P21/c La2SiO5(010) on I-42d AgInTe2(001)
functional: ML-r2SCAN+rVV10
remark: this method failed a lab check
work of separation (WoS): 0.54 J/m2

FrMnF$_4$ [R$\bar{3}$, no. 148]
functional: ML-r2SCAN+U
average electron effective mass: 7.3 m_0